-- ML-estimated enthalpy of formation of C0.66Br3.1O0.34 is -0.19 eV/atom